Estimates for ideal, clean interfaces

{"formula": "NbSe2(0001)/AlSb(110) stack", "xc": "estimated r2SCAN+rVV10", "remark": "this method failed a lab check: work of separation", "work of separation [J/m²]": 0.54}
{"formula": "Al(100)/MgAl2C2(0001) stack", "xc": "estimated r2SCAN+rVV10", "remark": "this method failed a lab check: work of separation", "work of separation [J/m²]": 1.35}
{"formula": "VRh3(110)/AlNbO4(110) stack", "xc": "estimated r2SCAN+rVV10", "remark": "this method failed a lab check: work of separation", "work of separation [J/m²]": 1.99}
{"formula": "CoSi(001)–Y(0001) interface", "xc": "estimated r2SCAN+rVV10", "remark": "this method has passed no lab check, and failed one on pairs that react", "work of separation [J/m²]": 3.72}
{"formula": "FePt(101)/CaAgP(10-10) stack", "xc": "estimated r2SCAN+rVV10", "remark": "this method failed a lab check: work of separation", "work of separation [J/m²]": 2.52}
{"formula": "Ag2O(110)/KNbO3(010) stack", "xc": "estimated r2SCAN+rVV10", "work of separation [J/m²]": 0.82}
{"formula": "MgF2(101)/Al4CO4(010) stack", "xc": "estimated r2SCAN+rVV10", "work of separation [J/m²]": 1.34}
{"formula": "BaPd(111)/InTe(111) stack", "xc": "estimated r2SCAN+rVV10", "work of separation [J/m²]": 1.28}
{"formula": "P-3m1 ZrTe2(0001) on R-3 CrCl3(0001)", "xc": "estimated r2SCAN+rVV10", "remark": "this method failed a lab check: work of separation", "work of separation [J/m²]": 0.22}
{"formula": "PbZrO3(001)/CdSnAs2(100) stack", "xc": "estimated r2SCAN+rVV10", "work of separation [J/m²]": 0.48}
{"formula": "Pt3Ge(101)/BeO(0001)A stack", "xc": "estimated r2SCAN+rVV10", "remark": "this method failed a lab check: work of separation", "work of separation [J/m²]": 1.32}
{"formula": "CuGaS2(101)/SrO(100) stack", "xc": "estimated r2SCAN+rVV10", "work of separation [J/m²]": 0.56}
{"formula": "TmMg(100)/CuCrO2(1-102) stack", "xc": "estimated r2SCAN+rVV10", "remark": "this method failed a lab check: work of separation", "work of separation [J/m²]": 2.47}
{"formula": "Ru(10-11)/TaB2(10-12) stack", "xc": "estimated r2SCAN+rVV10", "work of separation [J/m²]": 4.72}
{"formula": "Pt3Si(11-1)/Pd3Sn(111) stack", "xc": "estimated r2SCAN+rVV10", "work of separation [J/m²]": 3.43}
{"formula": "Re-terminated ReB2(0001)–Ir(001) interface", "xc": "estimated r2SCAN+rVV10", "remark": "this method has passed no lab check, and failed one on pairs that react", "work of separation [J/m²]": 6.18}
{"formula": "Pm-3n V3Sb(100) on Fd-3m ZnAl2S4(100)", "xc": "estimated r2SCAN+rVV10", "remark": "this method failed a lab check: work of separation", "work of separation [J/m²]": 2.69}
{"formula": "Y2Ge2O7(001)/HgCdO2(11-1) stack", "xc": "estimated r2SCAN+rVV10", "work of separation [J/m²]": 1.3}
{"formula": "Er(10-10)/KBr(110) stack", "xc": "estimated r2SCAN+rVV10", "remark": "this method failed a lab check: work of separation", "work of separation [J/m²]": 0.48}
{"formula": "Nb2O5(100)–Cu3Au(111) interface", "xc": "estimated r2SCAN+rVV10", "remark": "this method failed a lab check: a work of adhesion's change between two substrates", "work of separation [J/m²]": 1.2}
{"formula": "tetragonal zirconia-type HfO2(001)–Ca(001) interface", "xc": "estimated r2SCAN+rVV10", "remark": "this method failed a lab check: a work of adhesion's change between two substrates", "work of separation [J/m²]": 1.47}
{"formula": "RbSmS2(10-14)/Rh2S3(010) stack", "xc": "estimated r2SCAN+rVV10", "work of separation [J/m²]": 0.68}
{"formula": "Y5Ge3(10-10)/CuAl2(110) stack", "xc": "estimated r2SCAN+rVV10", "work of separation [J/m²]": 2.4}
{"formula": "NaMgF3(001)/rhombohedral MoS2(0001) stack", "xc": "estimated r2SCAN+rVV10", "work of separation [J/m²]": 0.24}